# Output of a DFT surrogate for possibly hypothetical materials

Calculations on amorphous As13Se43Te44 with an ML model of a learned potential yield a ρ_mass of 5.01 g/cm^3.
Calculations on amorphous magnesium silicon scandium oxide (Si/(Mg+Si+Sc) = 0.45, Sc/(Mg+Si+Sc) = 0.04) with an ML model of a learned potential yield a ρ_mass of 2.71 g/cm^3.
With an ML model of a learned potential, we obtain for amorphous Mg48Si40Al6Ti6 oxide a ρ_mass of 2.71 g/cm^3.
With an ML model of a learned potential, we obtain for amorphous strontium tantalum silicon oxide (Ta/(Sr+Ta+Si) = 0.25, Si/(Sr+Ta+Si) = 0.11) a ρ_mass of 5.14 g/cm^3.
With an ML model of a learned potential, we obtain for a-S-Si-As-Se (32 at.% Si, 14 at.% As and 14 at.% Se, balance S) a ρ_mass of 2.31 g/cm^3.
Calculations on a-MgSiON (26 at.% Mg, 18.1 at.% Si, 43.6 at.% O and 12.3 at.% N) with an ML model of a learned potential yield a ρ_mass of 2.81 g/cm^3.
With an ML model of a learned potential, we obtain for a-Te-Ge-As-Si-Se (25 at.% Ge, 16 at.% As, 13 at.% Si and 12 at.% Se, balance Te) a ρ_mass of 4.68 g/cm^3.
With an ML model of a learned potential, we obtain for a-Si-Te-Ga-Sb (31 at.% Te, 12 at.% Ga and 8 at.% Sb, balance Si) a ρ_mass of 4.44 g/cm^3.
With an ML model of a learned potential, we obtain for amorphous silicon tantalum scandium oxide (Si0.8Ta0.14Sc0.06O2.04) a ρ_mass of 2.93 g/cm^3.
Calculations on amorphous aluminum strontium silicon oxide (Sr/(Al+Sr+Si) = 0.28, Si/(Al+Sr+Si) = 0.18) with an ML model of a learned potential yield a ρ_mass of 3.25 g/cm^3.
Calculations on a-GeLaAlON (28.5 at.% Ge, 6.8 at.% La, 2.7 at.% Al, 43.4 at.% O and 18.6 at.% N) with an ML model of a learned potential yield a ρ_mass of 4.47 g/cm^3.
With an ML model of a learned potential, we obtain for a-S-Ge-Si-Se (24 at.% Ge, 22 at.% Si and 20 at.% Se, balance S) a ρ_mass of 2.87 g/cm^3.
Calculations on a-Te-Ge-Se (25 at.% Ge and 3 at.% Se, balance Te) with an ML model of a learned potential yield a ρ_mass of 5.29 g/cm^3.
Calculations on amorphous Si58Ta42 oxide with an ML model of a learned potential yield a ρ_mass of 4.16 g/cm^3.
Calculations on amorphous P56Si30La14 oxide with an ML model of a learned potential yield a ρ_mass of 3.01 g/cm^3.
With an ML model of a learned potential, we obtain for amorphous silicon magnesium titanium oxide (Mg/(Si+Mg+Ti) = 0.37, Ti/(Si+Mg+Ti) = 0.1) a ρ_mass of 2.60 g/cm^3.